Provenance: each value below was estimated by a machine-learned model emulating the named method, and none was calculated or measured. Some random noise has been added.

In the case of a vacant site bordered by two As in substitutional positions in Si after capturing one F atom in an interstitial position, the capture energy (drop in energy on adding one neutral interstitial to the neutral cluster) from ML-predicted HSE06 hybrid DFT is 2.3 eV.
In the case of a complex of W on the Ge site and a Si monovacancy in zinc-blende SiGe (F-43m, long-range-ordered alloy), the pairing energy (neutral defects, > 0 is attractive) from ML-predicted HSE06 hybrid DFT is 1.8 eV.
For reference, the ML-predicted r2SCAN meta-GGA segregation energy for an extra Zn atom between lattice sites at an interface site in the Ir (fcc)/Si(110) stack (remark: an idealized interface) is about -1.9 eV.
Based on ML-predicted r²SCAN+rVV10, the work of separation (relaxed, with the impurity staying on whichever surface gives the lower energy) for the Sb(0001)/Mo-ended A15-type Mo<sub>3</sub>Si(001) interface with O at 1.17 monolayer coverage (remark: this method has passed no lab check, and failed one on pairs that react) is estimated at 1.2 J m⁻².
The binding energy (neutral pair from neutral constituents, energy released on pairing) obtained with ML-predicted HSE06 hybrid DFT for Fe on Si's site next to interstitial Ag in zinc-blende SiGe (F-43m, an ordered alloy) is about 2.00 eV.
This section concerns a single Ag interstitial at the junction of Sc<sub>3</sub>Si<sub>5</sub> and SiGe(110) (remark: an idealized interface), whose interface segregation energy in ML-predicted r2SCAN meta-GGA is -2.4 eV.
Going by ML-predicted HSE06 hybrid DFT, the binding energy of the complex for neutral defects (positive if bound) for the N-Cr pair (N_Si–Cr_i) in zinc-blende SiGe (chemically ordered alloy) should be 2.5 eV.
Next is an Al–O defect pair (Al_i–O_i) in zinc-blende SeZn, where ML-predicted HSE06 hybrid DFT puts the binding energy E_b (neutral defects, positive if bound) at 4.2 eV.
ML-predicted HSE06 hybrid DFT predicts the binding energy (positive if bound) for neutral defects for the H–As complex (H_Si–As_Ge) in zinc-blende SiGe (an ordered alloy) to be 1.8 eV.
The ML-predicted r2SCAN meta-GGA value of the best-site segregation energy (interface minus semiconductor interior) for an extra N atom between lattice sites sitting between the La<sub>5</sub>Si<sub>3</sub> film and the Si(100) surface (remark: an idealized interface) is about -2.48 eV.
The ML-predicted HSE06 hybrid DFT data give the interstitial binding energy (relative to the existing neutral cluster and a distant neutral interstitial, positive if bound) for the defect in diamond cubic Si (Fd-3m) made by adding an interstitial Ta atom to a cluster of one Be substituted next to a vacancy as 3.5 eV.
If you need the work of separation for the Au(111)/orthorhombic perovskite-type LaScO<sub>3</sub>(001) boundary decorated with 1.1e15 F atoms per square centimetre (remark: this method failed a lab check: a work of adhesion's change between two substrates), ML-predicted r²SCAN+rVV10 gives 1.0 J m⁻².
Next is a single P atom replacing Ge at the boundary between Ge(111) and a film of TaGe<sub>2</sub> (remark: an idealized interface), where ML-predicted r2SCAN meta-GGA puts the segregation energy (negative when the best interface site is more stable than a site inside the semiconductor) at -1.3 eV.
The entry for tin on the tungsten site adjacent to barium on the tungsten site in tungstenite (tungsten disulfide) (P6₃/mmc) records the ML-predicted HSE06 hybrid DFT binding energy (positive if they attract) (between neutral defects) as 0.9 eV.
What does ML-predicted HSE06 hybrid DFT give for the complex binding energy (neutral pair from neutral constituents, > 0 is attractive) of a nearest-neighbor B<sub>Zr</sub>–W<sub>Zr</sub> pair in HfZrO<sub>4</sub> (Pc, an ordered alloy)? 1.7 eV.
The total binding energy (neutral cluster relative to all its separate neutral parts, positive if bound) that ML-predicted HSE06 hybrid DFT assigns to a single BiIn2V defect in Ge is 3.9 eV.
The table lists the ML-predicted HSE06 hybrid DFT E_b (neutral defects, > 0 is attractive) for the Ti_i–O_Ge center in germanium (Ge) as 3.23 eV.
